glassy ITZO (Zn:Sn:In = 74:22:4) was studied in ML-r2SCAN+rVV10 (remark: a learned potential made the glass), where its tensile modulus equals 105 GPa.
Within ML-r2SCAN meta-GGA, glassy gallium indium silicon oxide (Ga0.75In0.14Si0.11O1.555) (remark: a learned potential made the glass) is found to have a static k value of 10.9.
Within ML-HSE06 hybrid DFT, Ti2Lu2O7 in Fd-3m, cubic (remark: without LO-TO splitting) is found to have an ω_max(Γ) of 822 cm-1.
Within ML-r2SCAN meta-GGA, NaSb2AsSe5 in P21/c, monoclinic is found to have a high-frequency dielectric constant ε_∞ (r2SCAN) of 10.7.
Mg2RhO5B in P2/m, monoclinic was studied in ML-r2SCAN meta-GGA (remark: without LO-TO splitting), where its ω_max(Γ) equals 1404 cm-1.
Mn2Li2P4Se3S9 in C2/c, monoclinic was studied in ML-r2SCAN meta-GGA, where its formation energy equals -0.66 eV per atom.
Within ML-r2SCAN+rVV10, RbHoS2 (10-14) deposited on KErS2 (10-14) (remark: this method failed a lab check) is found to have an ideal work of separation of 1.04 J/m².
Within ML-r2SCAN+rVV10, bilayer FePSe3 (remark: this method failed a lab check) is found to have a W_sep of 0.276 J/m².
Within ML-HSE06 hybrid DFT, Ti3ZrN4 in Pm-3m, cubic is found to have a predicted bandgap energy of 0.00 eV.
Bi2InTa4Sb in P-6m2, hexagonal was studied in ML-r2SCAN meta-GGA, where its Drude plasma energy ħΩ_p equals 2.60 eV.
N as a dilute alloying solute in face-centered cubic Pt was studied in ML-r2SCAN meta-GGA, where its enthalpy of solution from the pure element equals 2.27 eV.
MnCs2BrF3(11-20) surface in R-3c, rhombohedral was studied in ML-r2SCAN+U+rVV10, where its valence band maximum below the vacuum level equals 4.83 eV.
Within ML-HSE06+SOC, the junction between InP0.6875Sb0.3125 and GaP0.5625Sb0.4375 on a (001) GaSb substrate (remark: this method failed a lab check) is found to have a band offset VBM(InP0.6875Sb0.3125) − VBM(GaP0.5625Sb0.4375) of -0.28 eV.
Within ML-r2SCAN+D3, amorphous Ge28Si6Se66 (remark: a learned potential made the glass) is found to have a formation energy per atom of -0.21 eV per atom.
Within ML-r2SCAN with HSE06 band edges, C incorporated on the O sublattice (C_O) in TiHgO3 in C2/c, monoclinic (remark: further charges may be stable) is found to have a (0/−) CTL above the VBM of 2.37 eV.
KGdCoO3 in Cmcm was studied in ML-HSE06 hybrid DFT, where its predicted bandgap energy equals 3.32 eV.